Machine-learning estimates, not calculations

{"compound": "Pd₄Se(100) (P-42₁c) deposited on LuMg(110) (Pm-3m)", "method": "ML-r²SCAN+rVV10", "work of separation (WoS) [J/m^2]": 4.45}
{"compound": "SnF₄(001) (I4/mmm) deposited on Cu₂CdGeSe₄(001) (I-42m)", "method": "ML-r²SCAN+rVV10", "work of separation (WoS) [J/m^2]": 0.33}
{"compound": "Au(110) (Fm-3m) deposited on TaSe₃(001) (P2₁/m)", "method": "ML-r²SCAN+rVV10", "work of separation (WoS) [J/m^2]": 1.08}
{"compound": "B₁₃C₂(0001) (R-3m) deposited on Ir(111) (Fm-3m)", "method": "ML-r²SCAN+rVV10", "work of separation (WoS) [J/m^2]": 5.67}
{"compound": "TaSi₂(0001) (P6₄22) deposited on NbIr(101) (P4/mmm)", "method": "ML-r²SCAN+rVV10", "work of separation (WoS) [J/m^2]": 4.97}
{"compound": "Pt₃Te₄(0001) (R-3m) deposited on Al(111) (Fm-3m)", "method": "ML-r²SCAN+rVV10", "work of separation (WoS) [J/m^2]": 0.78}
{"compound": "P4/mmm NbRu(101) on I4/mmm Hf3Te2(001)", "method": "ML-r²SCAN+rVV10", "work of separation (WoS) [J/m^2]": 1.46}
{"compound": "P-3m1 Sc2C(01-11) on Fm-3m Cu(100)", "method": "ML-r²SCAN+rVV10", "work of separation (WoS) [J/m^2]": 2.59}
{"compound": "Ce(001) deposited on AlF₃(01−12)", "method": "ML-r²SCAN+rVV10", "remark": "this method failed a lab check: a work of adhesion's change between two substrates", "interfacial cleavage energy [J/m^2]": 1}
{"compound": "Nb₃Pt(100) (Pm-3n) deposited on Mo(110) (Im-3m)", "method": "ML-r²SCAN+rVV10", "work of separation (WoS) [J/m^2]": 5.01}
{"compound": "Pd₃S(001) (Cmcm) deposited on PtO₂(010) (Pnnm)", "method": "ML-r²SCAN+rVV10", "remark": "this method failed a lab check: work of separation", "work of separation (WoS) [J/m^2]": 2.16}
{"compound": "RuAl(110) (Pm-3m) deposited on Ti₃AlN(100) (Pm-3m)", "method": "ML-r²SCAN+rVV10", "work of separation (WoS) [J/m^2]": 4}
{"compound": "Rh₂S₃(100) (Pbcn) deposited on CsBr(110) (Pm-3m)", "method": "ML-r²SCAN+rVV10", "work of separation (WoS) [J/m^2]": 0.44}
{"compound": "AgMg(110) deposited on Ta-terminated Ta₂B(001)", "method": "ML-r²SCAN+rVV10", "remark": "this method has passed no lab check, and failed one on pairs that react", "interfacial cleavage energy [J/m^2]": 2.81}
{"compound": "NbAs₂(20-1) (C2/m) deposited on AgYTe₂(001) (P-42₁m)", "method": "ML-r²SCAN+rVV10", "remark": "this method failed a lab check: work of separation", "work of separation (WoS) [J/m^2]": 0.89}
{"compound": "Na(111) (Im-3m) deposited on ZrB₁₂(111) (Fm-3m)", "method": "ML-r²SCAN+rVV10", "work of separation (WoS) [J/m^2]": 1.96}
{"compound": "Zr₃AlN(001) (Cmcm) deposited on Ta₂GaC(0001) (P6₃/mmc)", "method": "ML-r²SCAN+rVV10", "work of separation (WoS) [J/m^2]": 3.88}
{"compound": "LaZn(111) (Pm-3m) deposited on BaAl₂O₄(0001) (P6₃22)", "method": "ML-r²SCAN+rVV10", "remark": "this method failed a lab check: work of separation", "work of separation (WoS) [J/m^2]": 2.37}
{"compound": "CoGa₃(001) (P4₂/mnm) deposited on Zr₃O(11-23) (R-3c)", "method": "ML-r²SCAN+rVV10", "work of separation (WoS) [J/m^2]": 3.39}
{"compound": "BaSiO₃(001) (P2₁2₁2₁) deposited on NaTmS₂(10-14) (R-3m)", "method": "ML-r²SCAN+rVV10", "work of separation (WoS) [J/m^2]": 0.67}
{"compound": "PtGe₂(110) (Pnnm) deposited on Cs(100) (Im-3m)", "method": "ML-r²SCAN+rVV10", "work of separation (WoS) [J/m^2]": 1.11}
{"compound": "Cu₂HgGeS₄(001) (I-42m) deposited on CaSnO₃(010) (Pnma)", "method": "ML-r²SCAN+rVV10", "work of separation (WoS) [J/m^2]": 0.9}
{"compound": "P63/mmc MgMoN2(0001) on Fd-3m C(111)", "method": "ML-r²SCAN+rVV10", "work of separation (WoS) [J/m^2]": 2.76}
{"compound": "RuSi(100) (P2₁3) deposited on Cs₂TeBr₆(100) (Fm-3m)", "method": "ML-r²SCAN+rVV10", "work of separation (WoS) [J/m^2]": 0.36}